the BeCN2 (01-12) surface in R-3m, no. 166 was studied in ML-r²SCAN, where its ionization potential equals 5.85 eV.

Within ML-r²SCAN, the SrLa5BiSe7 (010) surface in P1, no. 1 is found to have an ionization potential of 4.25 eV.

Within ML-r²SCAN+rVV10, the BaPb2TeO2 (01-12) surface in P-3m1, no. 164 is found to have an ionization potential of 4.03 eV.

Within ML-r²SCAN+U, the (123) surface of CsBa2UO5 in Immm is found to have an ionization potential of 2.50 eV.

the LaSmGaFeO6 (010) surface in Pc, no. 7 was studied in ML-r²SCAN (remark: 4f levels left out), where its ionization potential equals 5.54 eV.

the Sr2Pb5Cu2S8 (041) surface in Cccm, no. 66 was studied in ML-r²SCAN, where its ionization potential equals 4.28 eV.

the LaY9Sc2N12 (011) surface in P212121, no. 19 was studied in ML-r²SCAN, where its ionization potential equals 3.22 eV.

the CoNbO4 (100) surface in Cmmm, no. 65 was studied in ML-r²SCAN, where its ionization potential equals 6.75 eV.

Within ML-r²SCAN+rVV10, the Ga2SiSe (110) surface in I-42d, no. 122 is found to have an ionization potential of 5.23 eV.

Within ML-r²SCAN, the (210) surface of Rb3LiP2Si2 in Pnma is found to have an ionization potential of 2.42 eV.

Within ML-r²SCAN, the Cs2AuBi (11-1) surface in P21/m, no. 11 is found to have an ionization potential of 2.20 eV.

the Hf2Pt(CN)6 (10-10) surface in P-31m, no. 162 was studied in ML-r²SCAN+rVV10, where its ionization potential equals 6.66 eV.

Within ML-r²SCAN+rVV10, the (0001) surface of CaMg5P4 in P-3m1 is found to have an ionization potential of 3.98 eV.

Within ML-r²SCAN+rVV10, the (1-10) surface of C24H24N10O8Zn in P-1 is found to have an ionization potential of 5.81 eV.

Within ML-r²SCAN+rVV10, the Na2CaGeO4 (010) surface in Pc, no. 7 is found to have an ionization potential of 4.91 eV.

the PbSm2ZrO7 (110) surface in Ama2, no. 40 was studied in ML-r²SCAN (remark: 4f levels left out), where its ionization potential equals 6.27 eV.

Within ML-r²SCAN+U+rVV10, the Li7Fe9O18 (001) surface in P-1, no. 2 is found to have an ionization potential of 5.06 eV.

the K2BaO2 (0001) surface in R-3m, no. 166 was studied in ML-r²SCAN+U+rVV10, where its ionization potential equals 1.51 eV.

the SrAlAsO5 (201) surface in Pbam, no. 55 was studied in ML-r²SCAN+U, where its ionization potential equals 6.41 eV.

Within ML-r²SCAN, the V2BiO6F (110) surface in Imma, no. 74 is found to have an ionization potential of 7.83 eV.

Within ML-r²SCAN+rVV10, the (001) face of SbO(AsO4) in P-1, no. 2 is found to have an ionization potential of 8.52 eV.

the Ra2TeO3 (11-20) surface in P-3m1, no. 164 was studied in ML-r²SCAN, where its ionization potential equals 3.38 eV.

The (100) surface of BiAlO4 in I41md was studied in ML-r²SCAN+U+rVV10, where its ionization potential equals 7.66 eV.

the RbK2GeSe3 (100) surface in P4/nmm, no. 129 was studied in ML-r²SCAN+rVV10, where its ionization potential equals 3.76 eV.